| Compound | Theory | Remark | Result |
|---|---|---|---|
| Hg₀.₀₆₂₅Zn₀.₁₂₅Cd₀.₈₁₂₅S₀.₅Se₀.₁₈₇₅Te₀.₃₁₂₅/CdS, strained to InP (001) | ML-HSE06 + spin-orbit coupling | this method failed a lab check | CBM of CdS relative to Hg₀.₀₆₂₅Zn₀.₁₂₅Cd₀.₈₁₂₅S₀.₅Se₀.₁₈₇₅Te₀.₃₁₂₅ -0.04 eV |
| In0.875Ga0.125As/In0.6875Al0.125Ga0.1875As on InP(001) | ML-HSE06 + spin-orbit coupling | this method failed a lab check | CBM of In₀.₆₈₇₅Al₀.₁₂₅Ga₀.₁₈₇₅As relative to In₀.₈₇₅Ga₀.₁₂₅As 0.20 eV |